Properties predicted by machine learning for real and hypothetical materials (not simulated directly)

[ML-r²SCAN] RhAgSr2O5 (P-1): E_form = -1.73 eV per atom
[ML-r²SCAN] In4Rh2PtSc (Amm2): E_form = -0.63 eV per atom